Ba1 Mn1 O8 S2 (No. 148) | ML-r²SCAN+U and HSE06 | IR intensity summed over all modes: 6975 km/mol